# ML estimates for possibly hypothetical materials

Within ML-HSE06, the (20-1) surface of Cu2P2O7 in C2/m (from the bulk band edges) is found to have an E_vac − E_VBM of 9.21 eV.